Estimated by a model fitted to DFT

{"compound": "α-quartz SiO2", "system": "Sb at a site normally held by Si with a single Sc atom replacing Si as its nearest neighbour", "method": "estimated HSE06", "remark": "shallow levels aren't counted", "ε(0/-2) measured down from the conduction band edge [eV]": 2.2}
{"compound": "monoclinic HfO2", "system": "Mg_Hf-Ni_i complex", "method": "estimated HSE06", "remark": "shallow levels aren't counted", "distance of the -1/-2 level below the conduction band [eV]": 1.79}